Please note that all values here are machine-learned estimates of the indicated method's results, not actual calculations or measurements. Some random noise has been added.

Turning to NiAl(110) bonded to TaB(111) with an amount of O equivalent to 0.55 ML in between (remark: not checked against measurements), the ML-predicted DFT-r2SCAN relaxed film-substrate work of separation amounts to 1.3 J m⁻².
The short answer is that the ML-predicted DFT-HSE06 association energy (neutral pair from neutral constituents, positive = bound) for Br on Ge's site next to interstitial Nb in zinc-blende SiGe (F-43m, an ordered alloy) is 1.96 eV.
We report the ML-predicted DFT-HSE06 E_bind for neutral defects (> 0 is attractive) for the complex formed by ruthenium incorporated on the silicon sublattice and platinum incorporated on the silicon sublattice (Ru_{Si}–Pt_{Si}) in zincblende SiGe (modeled as an ordered alloy) as 0.4 eV.
Within the ML-predicted DFT-r2SCAN approximation, the segregation energy (negative when the best interface site is more stable than a site inside the semiconductor) for substitutional P sitting between the a-Al2Si2O7 film and the Ge(001) surface (remark: an idealized interface; a learned potential made the glass) takes the value -1.0 eV.
Property: cluster binding energy (isolated neutral vacancy and dopants minus the neutral cluster); system: a vacancy with one Se and one Ge on neighbouring lattice sites in Si; ML-predicted DFT-HSE06 value: 3.4 eV.
For the relaxed film-substrate work of separation of Rh(001) deposited over an amount of H equivalent to 0.80 ML on β-silicon nitride-structured Si3N4(0001) (remark: not checked against measurements), ML-predicted DFT-r2SCAN yields 1.0 J m⁻².
Method: ML-predicted DFT-r2SCAN; property: minimum segregation energy (interface minus semiconductor interior, at the most favourable site); structure: the Bi_Si substitutional defect at the plane of contact between V5Si3 and SiGe(001) (remark: an idealized interface); value: -1.0 eV.
Note on a layer of Ag(111) on a substrate of Si2N2O(010) with Zr impurities at 8.1e14 cm⁻² sandwiched between them (remark: not checked against measurements): interfacial work of separation with ML-predicted DFT-r2SCAN is about 2.1 J m⁻².
Evaluating the interfacial dopant segregation energy for substitutional Te at the interface of W5Si3 on Si(111) (remark: an idealized interface) with ML-predicted DFT-r2SCAN gives about -1.39 eV.
Turning to a single Sn2V defect in elemental silicon with one F atom in an interstitial position attached, the ML-predicted DFT-HSE06 neutral-interstitial binding energy amounts to 2.6 eV.
The short answer is that the ML-predicted DFT-HSE06 total neutral-cluster binding energy for a dopant-vacancy complex of composition Be2GaV in diamond-cubic Ge (Fd-3m) is 2.4 eV.
For a nearest-neighbor N$_\text{i}$–F$_\text{i}$ pair in monoclinic InGaZnO$_4$ (P2/m, chemically ordered alloy), the ML-predicted DFT-HSE06 binding energy (positive if they attract) (between neutral defects) is about 2.3 eV.
Using ML-predicted DFT-r2SCAN, we find that the energy of segregation (dopant at the optimal interface site minus dopant in the semiconductor) for the Hf5Ge3/Si(110) interface with an extra Pd atom between lattice sites (remark: an idealized interface) is about -2.47 eV.
For the complex binding energy for neutral pair from neutral constituents (> 0 is attractive) for a nearest-neighbor F(C)–Mg(Si) pair in 3C-silicon carbide, the ML-predicted DFT-HSE06 value is 4.51 eV.
This section concerns the complex formed when interstitial Zr joins a single Mg2V defect in diamond cubic Si (Fd-3m), whose capture energy (drop in energy on adding one neutral interstitial to the neutral cluster) in ML-predicted DFT-HSE06 is 2.07 eV.
